* Ti6MnSi(210) [Pm-3]: ML-r2SCAN meta-GGA surface energy per unit area 1.99 J m-2
* WHg7Zn8B16P32 [I-4]: ML-r2SCAN meta-GGA bulk modulus B 111 GPa
* MgZnHgBiAs5 [P41212]: ML-r2SCAN meta-GGA enthalpy of formation -0.18 eV atom⁻¹
* Pb2IClF2(110) [P4mm]: ML-r2SCAN+rVV10 surface energy per unit area 0.38 J m-2
* film of cubic Co2MnSi (110) on cubic CeO2 (111): ML-r2SCAN+rVV10 with HSE06 band edges (remark: this method failed a lab check) Ec − EF at the interface 0.78 eV
* SrLaCuTe3 [P21]: ML-r2SCAN and r2SCAN+rVV10 static εr 14.9
* cubic TiPtGe (110) on cubic GeTe (100): ML-r2SCAN+rVV10 with HSE06 band edges valence band offset of TiPtGe with respect to GeTe -0.52 eV
* BaAs2S6 [R3]: ML-r2SCAN+rVV10 bulk modulus B 20.6 GPa
* tetragonal CsAuCl3 (112) on tetragonal InGaP2 (100) [zincblende (110)]: ML-r2SCAN+rVV10 with HSE06 band edges valence band offset of CsAuCl3 with respect to InGaP2 -0.62 eV
* Sn2HfSi4O12 [P4/nbm]: ML-r2SCAN+U effective mass of holes 2.71 m_0
* K4AlCuAsP2 [P1]: ML-HSE06 hybrid DFT predicted bandgap energy 0.61 eV
* 3C-SiC (110) with a TaRu overlayer: ML-r2SCAN with HSE06 band edges (remark: this method failed a lab check) Ec − EF at the interface 0.61 eV